Q: What does ML-r²SCAN+rVV10 give for amorphous Ti59Se27Bi14 oxide (remark: a learned potential made the glass)?
A: The density is 4.80 g/cm³.

Task: estimate the ML-r²SCAN+rVV10 result for amorphous Si59Nb35Ti6 oxide (remark: a learned potential made the glass).
Answer: density 2.98 g/cm³